A fitted model's guesses for possibly hypothetical materials (not simulated directly):

| Crystal | Symmetry | Theory | Electron-polaron mass m_pol [m₀] |
|---|---|---|---|
| Sr3Si2O7 | I4/mmm, no. 139 | ML-DFT (r2SCAN) | 0.71 |
| ScAgPo2 | P-421m, no. 113 | ML-r2SCAN+rVV10 and r2SCAN | 0.76 |
| TlCdPO4 | P21 | ML-DFT (r2SCAN) | 1.71 |
| KYSiSe4 | P21, no. 4 | ML-r2SCAN+rVV10 and r2SCAN | 2.33 |
| SnSiSe4 | P-42c, no. 112 | ML-r2SCAN+rVV10 and r2SCAN | 0.243 |
| N2Al2TeSe3 | C2 | ML-r2SCAN+rVV10 and r2SCAN | 0.60 |
| Ag3VS4 | C2/c, no. 15 | ML-DFT (r2SCAN) | 2.76 |
| C34H32N2S2 | P-1, no. 2 | ML-DFT (r2SCAN) | 3.54 |